Machine-learning estimates, not calculations

surrogate HSE06 hybrid DFT run on alpha-tin monoxide (No. 129), tantalum-titanium pair (Ta_{Sn}–Ti_{Sn}) finished: binding energy of the complex (isolated defects minus complex) for Ta_{Sn} (q = +1) + Ti_{Sn} (q = 0) → (Ta_{Sn}–Ti_{Sn}) (q = +1) = 0.01 eV
ML-estimated HSE06 hybrid DFT run on diamond-cubic germanium (No. 227), gallium-zinc pair (Ga_{Ge}–Zn_{Ge}) finished: binding energy of the complex (isolated defects minus complex) for Fermi level at the valence band maximum = -0.11 eV
ML-predicted HSE06 hybrid DFT run on anatase TiO2 (I41/amd), Mg on Ti's site next to interstitial C finished: binding energy of the complex (isolated defects minus complex) for Mg_{Ti} (q = -2) + C_{i} (q = +4) → (Mg_{Ti}–C_{i}) (q = +2) = 1.44 eV
surrogate HSE06 hybrid DFT run on carbon (No. 227), vacancy-lithium pair (V_{C}–Li_{i}) (remark: shallow levels aren't counted) finished: E(0/1+) - E_VBM = 0.79 eV
estimated HSE06 hybrid DFT run on hexagonal boron nitride, silicon-tin pair (Si_{B}–Sn_{B}) finished: binding energy of the complex (isolated defects minus complex) for Si_{B} (q = -1) + Sn_{B} (q = -1) → (Si_{B}–Sn_{B}) (q = -2) = 0.47 eV
ML-estimated HSE06 hybrid DFT run on InGaZnO4 (P2/m), Ta on In's site next to Zn on Ga's site, an ordered alloy (remark: shallow levels aren't counted) finished: E(1+/2+) - E_VBM = 0.07 eV
ML-estimated HSE06 hybrid DFT run on cubic yttria (No. 206), lithium-silicon pair (Li_{Y}–Si_{Y}) finished: binding energy of the complex (isolated defects minus complex) for Li_{Y} (q = 0) + Si_{Y} (q = +1) → (Li_{Y}–Si_{Y}) (q = +1) = 1.29 eV
ML-r2SCAN meta-GGA run on bulk 2H-tungsten diselenide (No. 194), interstitial iron diffusion, q = +2 finished: migration barrier = 1.02 eV
ML-HSE06 hybrid DFT run on 4H-silicon carbide, titanium-carbon pair (Ti_{C}–C_{i}) (remark: shallow levels aren't counted) finished: E(2+/3+) - E_VBM = 0.48 eV
ML-estimated HSE06 hybrid DFT run on beta-gallium(III) oxide (No. 12), magnesium-fluorine pair (Mg_{Ga}–F_{i}) (remark: shallow levels aren't counted) finished: E(0/1+) - E_VBM = 0.49 eV
estimated HSE06 hybrid DFT run on wurtzite aluminum nitride, iron-hydrogen pair (Fe_{Al}–H_{i}) finished: binding energy of the complex (isolated defects minus complex) for neutral pair from neutral constituents = 2.35 eV
ML-estimated HSE06 hybrid DFT run on diamond cubic silicon (No. 227), chlorine-lithium pair (Cl_{i}–Li_{i}) finished: binding energy of the complex (isolated defects minus complex) for neutral pair from neutral constituents = 0.68 eV
surrogate HSE06 hybrid DFT run on wurtzite gallium nitride, arsenic-fluorine pair (As_{N}–F_{i}) finished: binding energy of the complex (isolated defects minus complex) for neutral pair from neutral constituents = 0.71 eV
estimated HSE06 hybrid DFT run on zinc-blende gallium phosphide (No. 216), niobium-lithium pair (Nb_{Ga}–Li_{i}) (remark: shallow levels aren't counted) finished: E(2+/3+) - E_VBM = 0.21 eV
ML-predicted HSE06 hybrid DFT run on CuAu-I ordered InGaAs2 (P-4m2), Si on As's site next to Zr on Ga's site, an ordered alloy finished: binding energy of the complex (isolated defects minus complex) for Fermi level in the middle of the gap = 0.41 eV
ML-HSE06 hybrid DFT run on α-Al2O3 (R-3c), C on O's site next to interstitial Li (remark: shallow levels aren't counted) finished: E(1−/0) - E_VBM = 4.58 eV
surrogate HSE06 hybrid DFT run on hafnium silicate (No. 141), beryllium-strontium pair (Be_{Hf}–Sr_{Hf}) (remark: shallow levels aren't counted) finished: E(1+/2+) - E_VBM = 0.02 eV
ML-r2SCAN meta-GGA run on bixbyite indium(III) oxide (No. 206), interstitial carbon diffusion, q = 0 finished: migration barrier = 2.22 eV
ML-estimated HSE06 hybrid DFT run on ferroelectric orthorhombic hafnia, nitrogen-phosphorus pair (N_{O}–P_{O}) finished: binding energy of the complex (isolated defects minus complex) for N_{O} (q = -1) + P_{O} (q = -1) → (N_{O}–P_{O}) (q = -2) = -0.14 eV
surrogate HSE06 hybrid DFT run on rhombohedral LAO (No. 167), carbon-vacancy pair (C_{O}–V_{La}) finished: binding energy of the complex (isolated defects minus complex) for Fermi level in the middle of the gap = 3.24 eV
ML-estimated HSE06 hybrid DFT run on cubic indium phosphide (No. 216), arsenic-arsenic pair (As_{In}–As_{In}) (remark: shallow levels aren't counted) finished: E(0/1+) - E_VBM = 0.91 eV
ML-HSE06 hybrid DFT run on zircon (ZrSiO4), rhenium-vacancy pair (Re_{Si}–V_{O}) (remark: shallow levels aren't counted) finished: E_CBM - E(2+/3+) = 3.91 eV
surrogate HSE06 hybrid DFT run on α-quartz silica (No. 154), tellurium-tellurium pair (Te_{O}–Te_{O}) (remark: shallow levels aren't counted) finished: E(2+/3+) - E_VBM = 0.22 eV
surrogate HSE06 hybrid DFT run on hexagonal La2O3 (P-3m1), Nb on La's site next to Zn on La's site (remark: shallow levels aren't counted) finished: E(0/1+) - E_VBM = 3.86 eV
surrogate HSE06 hybrid DFT run on disilicon dinitride oxide (No. 36), germanium-phosphorus pair (Ge_{Si}–P_{N}) finished: binding energy of the complex (isolated defects minus complex) for Ge_{Si} (q = 0) + P_{N} (q = +2) → (Ge_{Si}–P_{N}) (q = +2) = 0.62 eV
estimated HSE06 hybrid DFT run on beta-silicon nitride, potassium-oxygen pair (K_{i}–O_{i}) (remark: shallow levels aren't counted) finished: E(1−/1+) - E_VBM = 1.77 eV
ML-predicted HSE06 hybrid DFT run on MgO (Fm-3m), Cu on Mg's site next to interstitial Cl (remark: shallow levels aren't counted) finished: E(2−/1−) - E_VBM = 4.94 eV
ML-predicted r2SCAN meta-GGA run on zinc-blende gallium arsenide (No. 216), interstitial tantalum diffusion, q = +3 finished: migration barrier = 1.6 eV
estimated r2SCAN meta-GGA run on tetragonal zirconium dioxide (No. 137), interstitial silicon diffusion, q = 0 finished: migration barrier = 1.42 eV
surrogate HSE06 hybrid DFT run on zincite (zinc oxide), zirconium-copper pair (Zr_{Zn}–Cu_{i}) finished: binding energy of the complex (isolated defects minus complex) for neutral pair from neutral constituents = -0.48 eV
surrogate r2SCAN meta-GGA run on zinc-blende boron arsenide (No. 216), V_{B}-mediated Nb_{B} diffusion, q = -1 finished: migration barrier = 3.81 eV
ML-predicted HSE06 hybrid DFT run on 2H-MoS2 (P63/mmc), Ti on Mo's site next to interstitial Li (remark: shallow levels aren't counted) finished: E_CBM - E(1−/0) = 1.25 eV